At the ML-DFT-r2SCAN level, a neutral Sr-site vacancy in monoclinic SrTa$_{2}$O$_{6}$ [P2$_{1}$/c, #14] (Sr-rich limit) shows an energy of formation of 11.09 eV.

At the ML-DFT-r2SCAN level, a neutral In-site vacancy in tetragonal CaPtIn$_{5}$ [P4/mmm, #123] (In-rich limit) shows an energy of formation of 0.64 eV.

According to ML-DFT-r2SCAN, a neutral O-site vacancy in monoclinic Tb$_{2}$Te$_{4}$O$_{11}$ [C2/c, #15] (O-rich limit) has an energy of formation of 3.03 eV.

At the ML-DFT-r2SCAN level, a neutral Hf-site vacancy in orthorhombic HfTi$_{3}$S [Pnma, #62] (Hf-rich limit) shows an energy of formation of 3.26 eV.

According to ML-DFT-r2SCAN, a neutral Ti-site vacancy in rhombohedral Ti$_{5}$Al$_{8}$B$_{26}$ [R$\bar{3}$m, #166] (Ti-rich limit) has an energy of formation of 3.74 eV.

At the ML-r2SCAN+rVV10 level, a neutral Te-site vacancy in orthorhombic Zn$_{3}$BeTe$_{4}$ [Cmce, #64] (Te-rich limit) shows an energy of formation of 3.26 eV.

At the ML-DFT-r2SCAN level, a neutral Ir vacancy in Sc5Tl6Si7Ir14 [P-3] (Ir-rich) shows an energy of formation of 0.48 eV.

At the ML-r2SCAN+rVV10 level, a neutral La-site vacancy in tetragonal La$_{4}$GeSb$_{2}$Te [I$\bar{4}$2m, #121] (La-rich limit) shows an energy of formation of 4.87 eV.

At the ML-r2SCAN+U level, a neutral O-site vacancy in orthorhombic Mn$_{3}$SO$_{7}$ [P2$_{1}$2$_{1}$2$_{1}$, #19] (O-rich limit) shows an energy of formation of 2.61 eV.

According to ML-DFT-r2SCAN, a neutral Ir vacancy in Ir13Te3 [Fd-3m] (Ir-rich) has an energy of formation of 0.23 eV.

According to ML-DFT-r2SCAN, a neutral N-site vacancy in tetragonal LiNH$_{2}$ [P$\bar{4}$2$_{1}$m, #113] (N-rich limit) has an energy of formation of 2.63 eV.

At the ML-DFT-r2SCAN level, a neutral O-site vacancy in tetragonal Ba$_{3}$Zr$_{2}$O$_{7}$ [I4/mmm, #139] (O-rich limit) shows an energy of formation of 6.59 eV.

According to ML-DFT-r2SCAN, a neutral O vacancy in Mg2NiSb2O8 [C2/c] (O-rich) has an energy of formation of 3.58 eV.

According to ML-DFT-r2SCAN, a neutral Hf-site vacancy in tetragonal Hf$_{5}$MnSn$_{2}$ [I4/mcm, #140] (Hf-rich limit) has an energy of formation of 1.89 eV.

According to ML-DFT-r2SCAN, a neutral Se-site vacancy in tetragonal ZnRu$_{4}$Se$_{10}$ [P4$_{2}$/mnm, #136] (Se-rich limit) has an energy of formation of 2.54 eV.

According to ML-r2SCAN+rVV10, a neutral Ni vacancy in CuNi5Se8 [F-43m] (Ni-rich) has an energy of formation of 1.33 eV.

At the ML-DFT-r2SCAN level, a neutral vanadium-site vacancy in monoclinic Y$_{5}$VMg$_{6}$ [C2/m, #12] (V-rich limit) shows an energy of formation of 0.78 eV.

According to ML-DFT-r2SCAN, a neutral Y-site vacancy in tetragonal Y$_{2}$BiF$_{6}$ [P4$_{2}$/mnm, #136] (Y-rich limit) has an energy of formation of 2.55 eV.

According to ML-r2SCANh, a neutral S-site vacancy in tetragonal LiGa$_{3}$As$_{2}$S$_{2}$ [P$\bar{4}$m2, #115] (S-rich limit) has an energy of formation of 3.91 eV.

According to ML-r2SCAN+rVV10, a neutral Se-site vacancy in monoclinic AgCd$_{2}$LaSe$_{2}$S$_{2}$ [Cm, #8] (Se-rich limit) has an energy of formation of 2.28 eV.

At the ML-DFT-r2SCAN level, a neutral Au-site vacancy in tetragonal BaScAu$_{8}$ [I4/m, #87] (Au-rich limit) shows an energy of formation of 0.52 eV.

At the ML-DFT-r2SCAN level, a neutral N-site vacancy in tetragonal Ti$_{4}$MoC$_{4}$N [I4mm, #107] (N-rich limit) shows an energy of formation of 2.13 eV.

According to ML-DFT-r2SCAN, a neutral Sc-site vacancy in hexagonal ScNb$_{3}$S$_{6}$ [P6$_{3}$22, #182] (Sc-rich limit) has an energy of formation of 5.49 eV.

At the ML-DFT-r2SCAN level, a neutral S-site vacancy in triclinic BaGa$_{2}$SnS$_{6}$ [P1, #1] (S-rich limit) shows an energy of formation of 1.38 eV.

At the ML-DFT-r2SCAN level, a neutral Sc-site vacancy in cubic ScGa$_{7}$ [Fm$\bar{3}$m, #225] (Sc-rich limit) shows an energy of formation of 1.87 eV.

According to ML-DFT-r2SCAN, a neutral vanadium-site vacancy in tetragonal SrAl$_{4}$V$_{5}$Ag$_{2}$ [P4/mmm, #123] (V-rich limit) has an energy of formation of 1.79 eV.

According to ML-r2SCANh, a neutral N-site vacancy in orthorhombic La$_{3}$GaN$_{4}$ [Pmc2$_{1}$, #26] (N-rich limit) has an energy of formation of 1.84 eV.

At the ML-DFT-r2SCAN level, a neutral Fe-site vacancy in orthorhombic Tc$_{2}$FeRu [Cmcm, #63] (Fe-rich limit) shows an energy of formation of 2.42 eV.

At the ML-r2SCAN+U level, a neutral Sr-site vacancy in tetragonal SrO$_{2}$ [P4/ncc, #130] (Sr-rich limit) shows an energy of formation of 7.81 eV.

At the ML-DFT-r2SCAN level, a neutral Li-site vacancy in monoclinic LiMgGaS$_{3}$ [Cm, #8] (Li-rich limit) shows an energy of formation of 3.99 eV.

According to ML-DFT-r2SCAN, a neutral Y vacancy in Y3Ag2Sn9Pt5Au4 [P3] (Y-rich) has an energy of formation of 3.66 eV.

According to ML-DFT-r2SCAN, a neutral O-site vacancy in orthorhombic In$_{3}$CoO$_{6}$ [Cmc2$_{1}$, #36] (O-rich limit) has an energy of formation of 2.85 eV.